A fitted model's guesses for real and hypothetical materials

Calculations on the (21-31) surface of Be2O4Sn (R-3) with ML-r²SCAN yield a valence band maximum below the vacuum level of 6.78 eV. Calculations on the (001) surface of AlNOF4 (Pmmn) with ML-r2SCAN+rVV10 yield a valence band maximum below the vacuum level of 8.25 eV. Calculations on the (001) surface of Li3Mn3Ti2O10 (C2/m) with ML-r2SCAN+U yield a valence band maximum below the vacuum level of 5.05 eV. With ML-r2SCAN+rVV10, we obtain for the (01-18) surface of Ca2GeN4Ti (R-3m) a valence band maximum below the vacuum level of 3.48 eV.